Machine-learning estimates, not calculations

film of rhombohedral Pt₂Te₃ (0001) on trigonal Ta₂N (0001) by estimated r2SCAN+rVV10 -> W_sep 2.22 J/m^2
R-3m PdCoO2(01-12) on P42/mnm Ti2N(210) by estimated r2SCAN+rVV10 -> W_sep 3.89 J/m^2
film of cubic Ge (100) on trigonal MgAl₂C₂ (0001) by estimated r2SCAN+rVV10 -> W_sep 1.2 J/m^2
film of trigonal CaI₂ (0001) on rhombohedral RbLaSe₂ (112̄0) by estimated r2SCAN+rVV10 -> W_sep 0.23 J/m^2